A fitted model's guesses for possibly hypothetical materials (not first-principles results):

Calculations on a film of ScAlN2 (010) [Pmc2_1] [wurtzite (10-10)] on CuGaS2 (110) [I-42d] with ML-r²SCAN+rVV10 (remark: this method failed a lab check) yield a W_sep of 1.5 J m-2.